Wherever a method is named below, the value is a machine-learned estimate of what it would give, not a calculation or measurement. Some random noise has been added.

Here the segregation energy (final minus initial energy as the dopant leaves the semiconductor interior for the best interface site) for amorphous Ta0.8B0.2O2.3 on Si3Ge(001) with the H_i defect at the interface (remark: an idealized interface; a learned potential made the glass) is given by ML-predicted r2SCAN as about -1.1 eV.
ML-predicted r2SCAN | an interface between Mg2La and Si(111) containing the Mo interstitial (remark: an idealized interface) | bulk-to-interface segregation energy | about -1.8 eV
Evaluating the interfacial dopant segregation energy for ScAg on Si(110) with one Cu atom in an interstitial position at the interface (remark: an idealized interface) with ML-predicted r2SCAN gives -1.36 eV.
When an interstitial Mn atom at the boundary between Si(110) and a film of Yb (fcc) (remark: an idealized interface) is treated with ML-predicted r2SCAN, the segregation energy (minimum dopant energy over interface sites minus its energy within the semiconductor) is -1.9 eV.
For the segregation energy of P on a host lattice site at the Si(001) face beneath a layer of HfMo2 (relaxed from COD 1522747) (remark: an idealized interface), ML-predicted r2SCAN yields about -1.3 eV.
The ML-predicted r2SCAN data give the segregation energy (energy change on moving the dopant from inside the semiconductor to its most stable interface site) for Te occupying one Si site at the interface of Si(001) with an overlayer of amorphous Ga2O3 (remark: an idealized interface; a learned potential made the glass) as about -1.6 eV.
Applied to N occupying one Si site at the boundary between Si(110) and a film of ScSn2 (remark: an idealized interface), ML-predicted r2SCAN gives the segregation energy (minimum dopant energy over interface sites minus its energy within the semiconductor) as about -2.27 eV.
